Estimates, from a fitted model

ML-estimated thermal expansion coefficient [ppm/°C]
LaCr0.78Mg0.22O3: 8.9
Cd2HgS3: 3.2
Sr4Ta2O9: 11.3
Ni0.65Co0.35: 13.1
Sm2SiSeO4: 9.5
Tb0.06Yb0.24Co4Sb12 [Im-3, #204]: 10.4
Ba3SbBO3: 14.4
GdHoO3: 9.2
Yb0.09Sc0.91BO3: 3.7
Ta2.59Sb1.41 [Pm-3n]: 8.5
MgIn6Si13N24: 3.8
SiRuO4: 5.6
Sr4LiNb3O12: 11.9
Hf2NS [P6_3/mmc, #194]: 7.9
Ir0.64Re0.36: 5.6
Ni0.1V1.9H0.94: 10.2
Sc0.7Yb0.3BO3: 4.6
SrCuC2O6: 14.1
Sn2BS: 11.5
InTe2Zn: 12.8
LiGaSi3O8: 6.7
Nb2NSe: 8.5
Be0.2Zn0.8O [Fm-3m]: 8.9
InFeS: 15.8
Ba2Ta2O7: 10.7
Ca4ErGa3S10 [Cm, #8]: 10.2
InAs0.85Sb0.15: 4.7
SnSiO4: 4.7
Eu2Ho2Si2B2O13: 5.9
Rh0.68Fe0.32: 9.8
MnBr: 25.6
HfRhHo: 10.2